Task: estimate the ML-r2SCAN result for the (001) facet of AgBiO2 in P2_1/m.
Answer: ionization potential (IP) 4.90 eV

Task: estimate the ML-r²SCAN+rVV10 result for the (100) surface of Fr3PaS4 in Cmmm.
Answer: ionization potential (IP) 3.30 eV

Task: estimate the ML-r2SCAN result for the (10-2) surface of Cs3K11Cd2Cu6As8 in Pm.
Answer: ionization potential (IP) 1.98 eV

Task: estimate the ML-r2SCAN result for the (100) facet of Cd2NbN3 in Cmc2_1.
Answer: ionization potential (IP) 5.21 eV